Predictions of a model fitted to DFT for real and hypothetical materials

Calculations on VNiMo (P6̄2m, hexagonal) with ML-DFT (r2SCAN) yield a T_vis of a 10 nm film of 12.0 %.

Calculations on Ti3Be7As2 (Ibam) with ML-DFT (r2SCAN) yield a theoretical density of 4.31 g/cm^3.

Calculations on amorphous Si52P26B22 oxide with ML-r2SCAN with HSE06's shift (remark: a learned potential made the glass; this method failed a lab check) yield a refractive index at a wavelength of 633 nm of 1.483.

With ML-DFT (r2SCAN), we obtain for GaZr5Mn4 (P4/mmm) a T_vis of a 10 nm film of 23.5 %.

With ML-r2SCAN+U and HSE06, we obtain for TiVO4 (P2/c) an optical birefringence of 0.170.

With ML-r2SCAN+U+rVV10, we obtain for Cs₃Mn₂F₈ (C2/m, monoclinic) a magnetic moment per atom of 0.643 μB/atom.

With ML-DFT (r2SCAN), we obtain for Mn₂Cu₁₃Ag₂Pd₄Au₂ (I4/mmm, tetragonal) a universal anisotropy index A^U of 1.29.

With ML-DFT (r2SCAN), we obtain for BaAsF5 (Pbcm) a stiffness coefficient c12 of 23 GPa.

Calculations on Ag₆Zn₆As₅SbO₂₄ (P1, triclinic) with ML-DFT (r2SCAN) yield a magnetic moment per atom of 0.000 μB/atom.

With ML-DFT (r2SCAN), we obtain for ErMn₂Te₄ (Fd3̄m, cubic) a Debye-averaged speed of sound of 1.45 km s⁻¹.

Calculations on Nb₄Fe₃Co₃Si₄Ge₄ (Pmmm, orthorhombic) with ML-DFT (r2SCAN) yield a bulk resistivity × electron mean free path of 34.0 ×10⁻¹⁶ Ω m².

With ML-DFT (r2SCAN), we obtain for Zn₃InGa₄ (111) (Pm3̄m, cubic) a mean of the two principal surface stresses (tension positive) of 1.18 N/m.